Machine-learning estimates, not calculations

{"formula": "ferroelectric orthorhombic HfO2", "case": "pair made of B replacing Hf and Si replacing O", "xc": "estimated HSE06", "binding energy of the complex (isolated defects minus complex) for neutral pair from neutral constituents [eV]": 4.68}